# Approximate values from a learned model for real and hypothetical materials

When a neutral Pb vacancy in SrPb3 [Pm-3m] (Pb-rich) is calculated with ML-DFT-r2SCAN, the defect formation enthalpy ΔHf is 0.74 eV.
When ZnPtO3 [Pm] is calculated with ML-DFT-r2SCAN, the electron effective mass is 1.11 m_e.
We ran ML-DFT-r2SCAN on Sr2YZnGePb [P-6m2] (remark: without LO-TO splitting) and found that its top zone-centre optical mode is 194 cm⁻¹.
We ran ML-DFT-HSE06 on Sr2TiSnO6 [C2/m] and found that its predicted bandgap energy is 4.75 eV.
We ran ML-r²SCAN+rVV10 on the CsRu(CN)3 (100) surface [P4bm] and found that its valence band maximum below the vacuum level is 4.98 eV.
We ran ML-r²SCAN+rVV10 on Ta(110) on Ti-terminated Ti2GaC(0001) (remark: this method failed a lab check) and found that its ideal work of separation is 4.93 J/m2.
We ran ML-DFT-r2SCAN on Ca3Pm4Zn3S12 [P6_3mc] (remark: without LO-TO splitting) and found that its top zone-centre optical mode is 359 cm⁻¹.
When H vacancy in C17H13N [C2/c] (in the growth that favours it most) is calculated with ML-r²SCAN with HSE06 band edges (remark: further charges may be stable), the defect formation energy with EF halfway between the VBM and CBM is 1.77 eV.
We ran ML-DFT-HSE06 on BaAcInTiO6 [R3] and found that its predicted bandgap energy is 4.96 eV.
We ran ML-r²SCAN+rVV10 on Na(110) on ZrSi2(001) (C49 structure) (remark: this method failed a lab check) and found that its ideal work of separation is 1.16 J/m2.
We ran ML-r²SCAN+rVV10 with HSE06 band edges on monolayer α-In2Se3 (octahedral In down) on 1T-TaSe2 (remark: this method failed a lab check) and found that its n-type barrier height is -0.13 eV.
When an In0.25Ga0.75As0.625P0.375/In0.5625Ga0.4375As0.0625P0.9375 heterostructure, (110) orientation, at the in-plane lattice constant of GaAs is calculated with ML-HSE06 + spin-orbit coupling (remark: this method failed a lab check), the CBO (second layer − the first layer) is 0.11 eV.
When the Cu2CSe3 (100) surface [Cmc2_1] is calculated with ML-r²SCAN+rVV10, the work function Φ is 5.15 eV.
We ran ML-r²SCAN+U on Ba2Ca6Fe2H5F15 [C2/m] (at a temperature of 300 K) and found that its isotopically pure κph is 1.91 W/(m·K).
We ran ML-r²SCAN+rVV10 on the MnZnTe2 (102) surface [I-42d] and found that its valence band maximum below the vacuum level is 5.54 eV.
When the SrSc2Sn (01-15) surface [R-3m] is calculated with ML-DFT-PBEsol, the surface energy σ is 0.75 J/m2.
We ran ML-DFT-HSE06 on Na2PdC6 [R-3m] and found that its predicted bandgap energy is 3.85 eV.
When P on In's site in ZnInPSe [R3m] is calculated with ML-r²SCAN+rVV10 with HSE06 band edges (remark: further charges may be stable), the (0/+) CTL above the VBM is 1.14 eV.
When Sc2Ir5Si3 [Cmc21] is calculated with ML-DFT-r2SCAN, the predicted bandgap energy is 0.00 eV.
We ran ML-DFT-r2SCAN on ScWGeB6 [Pbam] and found that its shear modulus is 163 GPa.
We ran ML-r²SCAN+rVV10 on Ba2SrO3 [Immm] and found that its incompressibility is 83 GPa.
When NiVS2 [R-3m] is calculated with ML-DFT-r2SCAN, the shear modulus is 61 GPa.
When Mg26O25 [P4/mmm] is calculated with ML-DFT-r2SCAN, the incompressibility is 151 GPa.
We ran ML-DFT-r2SCAN on Na2PrAl11Ga3 [P-1] and found that its electrical resistivity at 300 K is 21.9 μΩ cm.